- Li2GeTe3 (space group Cmc21): ML-r2SCAN and r2SCAN+rVV10 static k value 9.3
- CdAsPSe (space group R3m, no. 160): ML-r2SCAN and r2SCAN+rVV10 static k value 13.1
- K3ScGe2O7 (space group P63/mmc): ML-r2SCANh static k value 9.5
- LiAgIn₂Te₄ (space group I4̄, no. 82): ML-r2SCAN+rVV10 and HSE06 static k value 9.7
- Hg₂GeTe₄ (space group P2₁2₁2₁, no. 19): ML-r2SCAN+rVV10 static k value 20.5
- Y₂AsPO₈ (space group P3̄m1, no. 164): ML-HSE06 static k value 13.0
- Sr2SiSe2S2 (space group P21/m): ML-r2SCAN and r2SCAN+rVV10 static k value 12.2
- Rb₂NaPu₃O₁₂ (space group R3̄m, no. 166): ML-r²SCAN static k value 11.7
- tantalum(V) oxide (space group P2₁/c, no. 14): ML-r2SCANh static k value 30.0
- Y₃Sc₂Bi₃Se₁₂ (space group C2, no. 5): ML-r2SCAN and r2SCAN+rVV10 static k value 27.8
- Sn₄MoPt₃S₆O₄ (space group P1, no. 1): ML-r2SCAN and r2SCAN+rVV10 static k value 20.1
- indium tantalate (space group Cm, no. 8): ML-r²SCAN static k value 25.1
- K₂Ag₃Sb₉P₂S₂₁ (space group C2/m, no. 12): ML-HSEsol static k value 28.5
- V₁₆Mo₁₆O₈₇Se (space group Cm, no. 8): ML-r2SCANh static k value 22.0
- NaAsSe3F6 (space group P-1): ML-r2SCAN and r2SCAN+rVV10 static k value 6.38
- Gd₂Si₃O₉ (space group P6₃/mcm, no. 193): ML-r2SCANh static k value 7.8
- Ba6Ta2As3P3O2 (space group P1): ML-r2SCAN and r2SCAN+rVV10 static k value 15.0
- Ca₂VO₄Br (space group Pbcm, no. 57): ML-r²SCAN static k value 10.4
- Hf₃PaV₄MoO₁₆ (space group Ccce, no. 68): ML-r2SCAN+U and HSE06 static k value 20.1
- SrCuScTeS₂ (space group P1̄, no. 2): ML-r2SCAN+rVV10 static k value 16.8
- Zn₂MnFe₃O₈ (space group C2/m, no. 12): ML-r2SCAN+U and HSE06 static k value 13.9
- CrIO4 (space group Cmcm): ML-PBEsol+U static k value 11.4
- Mg(NO₃)₂·H₂O (space group P2₁/c, no. 14): ML-r2SCAN0 static k value 4.18
- Zn₃CrIn₂₉Si₃N₃₇ (space group P3m1, no. 156): ML-r²SCAN static k value 15.0